Surrogate-model predictions

V₃Sb (100)/Hf (10-10) stack by ML-predicted r²SCAN+rVV10 => ideal work of separation 4.22 J m-2
P6/mmm LaGa2(0001) on Pm-3n Nb3Ge(100) by ML-predicted r²SCAN+rVV10 => ideal work of separation 3.28 J m-2
W₅Si₃ (101)/LiPb (01-12) stack by ML-predicted r²SCAN+rVV10 => ideal work of separation 1.8 J m-2
Pt (111)/CrB (021) stack by ML-predicted r²SCAN+rVV10 => ideal work of separation 5.49 J m-2
interface between Zr (0001) and B-terminated ZrB₂ (0001) by ML-predicted r²SCAN+rVV10 (remark: this method has passed no lab check, and failed one on pairs that react) => ideal work of separation 7.97 J m-2
InGaSb₂ (112) [zincblende (110)]/ZrSiO₄ (110) stack by ML-predicted r²SCAN+rVV10 => ideal work of separation 0.42 J m-2
K₂MgH₄ (001)/LaOF (100) stack by ML-predicted r²SCAN+rVV10 => ideal work of separation 0.75 J m-2
TbZn (111)/ZrRu (100) stack by ML-predicted r²SCAN+rVV10 => ideal work of separation 4.03 J m-2